Properties predicted by machine learning (not first-principles results)

Compound & Theory & Remark & Result \\
\hline
NaSbO3/Ca0.5Pb0.5Hf0.25Ge0.75O3 on LSAT(001) & an ML model of a dielectric-dependent hybrid+SOC & this method failed a lab check & CBO (Ca₀.₅Pb₀.₅Hf₀.₂₅Ge₀.₇₅O₃ relative to NaSbO₃) 1.86 eV \\
β-Ga2O3/β-Al0.25In0.5Ga1.25O3 on β-Al0.5Ga1.5O3(001) & an ML model of a dielectric-dependent hybrid+SOC & this method failed a lab check & CBO (β-Al₀.₂₅In₀.₅Ga₁.₂₅O₃ relative to β-Ga₂O₃) -0.25 eV \\
interface of LaSc₀.₂₅Ga₀.₇₅O₃ with BiSc₀.₇₅Al₀.₂₅O₃ (substrate: Sr₀.₅Ca₀.₅TiO₃(001)) & an ML model of a dielectric-dependent hybrid+SOC & this method failed a lab check & CBO (BiAl₀.₂₅Sc₀.₇₅O₃ relative to LaGa₀.₇₅Sc₀.₂₅O₃) -2.02 eV \\
interface of Pb₀.₅Ba₀.₅TiO₃ with SrSnO₃ (substrate: NaNbO₃(001)) & an ML model of a dielectric-dependent hybrid+SOC & this method failed a lab check & CBO (SrSnO₃ relative to Ba₀.₅Pb₀.₅TiO₃) 0.56 eV \\
interface of LaScO₃ with SrHfO₃ (substrate: SrTiO₃(001)) & an ML model of a dielectric-dependent hybrid+SOC & this method failed a lab check & CBO (SrHfO₃ relative to LaScO₃) -0.43 eV \\
interface of LaIn₀.₇₅Sc₀.₂₅O₃ with KNbO₃ (substrate: SrTiO₃(001)) & an ML model of a dielectric-dependent hybrid+SOC & this method failed a lab check & CBO (KNbO₃ relative to LaSc₀.₂₅In₀.₇₅O₃) -2.88 eV \\
interface of PbTiO₃ with AgNb₀.₅Ta₀.₅O₃ (substrate: YLuO₃(001)) & an ML model of a dielectric-dependent hybrid+SOC & this method failed a lab check & CBO (AgTa₀.₅Nb₀.₅O₃ relative to PbTiO₃) -0.07 eV \\
interface of CaGe₀.₅Sn₀.₅O₃ with LaScO₃ (substrate: LaLuO₃(001)) & an ML model of a dielectric-dependent hybrid+SOC & this method failed a lab check & CBO (LaScO₃ relative to CaSn₀.₅Ge₀.₅O₃) 2.87 eV \\
interface of LaAlO₃ with NaSbO₃ (substrate: LaAl₀.₇₅In₀.₂₅O₃(001)) & an ML model of a dielectric-dependent hybrid+SOC & this method failed a lab check & CBO (NaSbO₃ relative to LaAlO₃) -2.72 eV \\
interface of β-Ga₀.₅Al₁.₅O₃ with β-Ga₂O₃ (substrate: β-Al₀.₅In₀.₂₅Ga₁.₂₅O₃(001)) & an ML model of a dielectric-dependent hybrid+SOC & this method failed a lab check & CBO (β-Ga₂O₃ relative to β-Al₁.₅Ga₀.₅O₃) -1.26 eV \\
β-Al1.5Ga0.5O3/β-Al1.5In0.5O3 on β-Al1.25In0.25Ga0.5O3(001) & an ML model of a dielectric-dependent hybrid+SOC & this method failed a lab check & CBO (β-Al₁.₅In₀.₅O₃ relative to β-Al₁.₅Ga₀.₅O₃) -0.53 eV \\
LaScO3/Ca0.5Pb0.5Zr0.5Sn0.5O3 on Ba0.5Pb0.5Hf0.25Sn0.75O3(001) & an ML model of a dielectric-dependent hybrid+SOC & this method failed a lab check & CBO (Ca₀.₅Pb₀.₅Zr₀.₅Sn₀.₅O₃ relative to LaScO₃) -0.90 eV \\
interface of NaNbO₃ with Na₀.₅K₀.₅NbO₃ (substrate: SrTiO₃(001)) & an ML model of a dielectric-dependent hybrid+SOC & this method failed a lab check & CBO (K₀.₅Na₀.₅NbO₃ relative to NaNbO₃) -0.24 eV \\
interface of KTaO₃ with SrTi₀.₇₅Zr₀.₂₅O₃ (substrate: BaSn₀.₂₅Ti₀.₇₅O₃(001)) & an ML model of a dielectric-dependent hybrid+SOC & this method failed a lab check & CBO (SrZr₀.₂₅Ti₀.₇₅O₃ relative to KTaO₃) 0.08 eV \\
β-Al0.5Ga1.5O3/β-AlIn0.5Ga0.5O3 on β-Al1.5Ga0.5O3(001) & an ML model of a dielectric-dependent hybrid+SOC & this method failed a lab check & CBO (β-AlIn₀.₅Ga₀.₅O₃ relative to β-Al₀.₅Ga₁.₅O₃) -0.43 eV \\
interface of PbSnO₃ with KTaO₃ (substrate: NdScO₃(001)) & an ML model of a dielectric-dependent hybrid+SOC & this method failed a lab check & CBO (KTaO₃ relative to PbSnO₃) 0.03 eV \\
interface of β-In₀.₅Al₀.₅GaO₃ with β-Ga₂O₃ (substrate: β-Al₀.₂₅In₀.₅Ga₁.₂₅O₃(010)) & an ML model of a dielectric-dependent hybrid+SOC & this method failed a lab check & CBO (β-Ga₂O₃ relative to β-Al₀.₅In₀.₅GaO₃) -0.03 eV \\
interface of β-Ga₁.₇₅In₀.₂₅O₃ with β-AlGaO₃ (substrate: β-Al₀.₇₅Ga₁.₂₅O₃(010)) & an ML model of a dielectric-dependent hybrid+SOC & this method failed a lab check & CBO (β-AlGaO₃ relative to β-In₀.₂₅Ga₁.₇₅O₃) 1.43 eV \\
interface of Ca₀.₅Sr₀.₅ZrO₃ with LaScO₃ (substrate: LaScO₃(001)) & an ML model of a dielectric-dependent hybrid+SOC & this method failed a lab check & CBO (LaScO₃ relative to Sr₀.₅Ca₀.₅ZrO₃) 0.74 eV \\
interface of BaTi₀.₇₅Sn₀.₂₅O₃ with NaTaO₃ (substrate: KTaO₃(001)) & an ML model of a dielectric-dependent hybrid+SOC & this method failed a lab check & CBO (NaTaO₃ relative to BaSn₀.₂₅Ti₀.₇₅O₃) 0.45 eV \\
BaTiO3/Ca0.5Pb0.5SnO3 on SrSn0.25Ti0.75O3(001) & an ML model of a dielectric-dependent hybrid+SOC & this method failed a lab check & CBO (Ca₀.₅Pb₀.₅SnO₃ relative to BaTiO₃) 0.86 eV \\
interface of LaGaO₃ with NaSbO₃ (substrate: CaTiO₃(001)) & an ML model of a dielectric-dependent hybrid+SOC & this method failed a lab check & CBO (NaSbO₃ relative to LaGaO₃) -2.89 eV \\
interface of KSb₀.₂₅Ta₀.₇₅O₃ with YLuO₃ (substrate: PrScO₃(001)) & an ML model of a dielectric-dependent hybrid+SOC & this method failed a lab check & CBO (YLuO₃ relative to KTa₀.₇₅Sb₀.₂₅O₃) 3.01 eV \\
interface of LaSc₀.₂₅Ga₀.₇₅O₃ with CaTiO₃ (substrate: Ba₀.₅Sr₀.₅TiO₃(001)) & an ML model of a dielectric-dependent hybrid+SOC & this method failed a lab check & CBO (CaTiO₃ relative to LaGa₀.₇₅Sc₀.₂₅O₃) -2.57 eV \\
interface of KNb₀.₅Ta₀.₅O₃ with Sr₀.₅Ba₀.₅TiO₃ (substrate: SrGeO₃(001)) & an ML model of a dielectric-dependent hybrid+SOC & this method failed a lab check & CBO (Ba₀.₅Sr₀.₅TiO₃ relative to KTa₀.₅Nb₀.₅O₃) 0.35 eV \\
interface of β-Al₀.₅In₀.₂₅Ga₁.₂₅O₃ with β-In₀.₂₅Al₀.₇₅GaO₃ (substrate: β-Al₀.₅In₀.₅GaO₃(001)) & an ML model of a dielectric-dependent hybrid+SOC & this method failed a lab check & CBO (β-Al₀.₇₅In₀.₂₅GaO₃ relative to β-Al₀.₅In₀.₂₅Ga₁.₂₅O₃) 0.22 eV \\
LaAlO3/AgSbO3 on Ba0.5Pb0.5Ti0.25Ge0.75O3(001) & an ML model of a dielectric-dependent hybrid+SOC & this method failed a lab check & CBO (AgSbO₃ relative to LaAlO₃) -3.82 eV \\
β-Al1.25In0.25Ga0.5O3/β-Al1.25Ga0.75O3 on β-Al2O3(010) & an ML model of a dielectric-dependent hybrid+SOC & this method failed a lab check & CBO (β-Al₁.₂₅Ga₀.₇₅O₃ relative to β-Al₁.₂₅In₀.₂₅Ga₀.₅O₃) 0.68 eV \\
interface of β-In₀.₅Al₁.₅O₃ with β-Al₀.₇₅In₀.₅Ga₀.₇₅O₃ (substrate: β-In₀.₂₅Ga₁.₇₅O₃(2̄01)) & an ML model of a dielectric-dependent hybrid+SOC & this method failed a lab check & CBO (β-Al₀.₇₅In₀.₅Ga₀.₇₅O₃ relative to β-Al₁.₅In₀.₅O₃) -0.75 eV \\
interface of Bi₀.₅La₀.₅ScO₃ with Y₀.₅Bi₀.₅Al₀.₂₅Sc₀.₇₅O₃ (substrate: KTa₀.₇₅Nb₀.₂₅O₃(001)) & an ML model of a dielectric-dependent hybrid+SOC & this method failed a lab check & CBO (Y₀.₅Bi₀.₅Al₀.₂₅Sc₀.₇₅O₃ relative to La₀.₅Bi₀.₅ScO₃) 0.35 eV \\
PbHf0.75Ti0.25O3/La0.5Y0.5Sc0.75In0.25O3 on LaInO3(001) & an ML model of a dielectric-dependent hybrid+SOC & this method failed a lab check & CBO (La₀.₅Y₀.₅Sc₀.₇₅In₀.₂₅O₃ relative to PbHf₀.₇₅Ti₀.₂₅O₃) 2.09 eV \\
interface of Pb₀.₅Sr₀.₅SnO₃ with SrTi₀.₇₅Zr₀.₂₅O₃ (substrate: SrSnO₃(001)) & an ML model of a dielectric-dependent hybrid+SOC & this method failed a lab check & CBO (SrZr₀.₂₅Ti₀.₇₅O₃ relative to Sr₀.₅Pb₀.₅SnO₃) -0.06 eV \\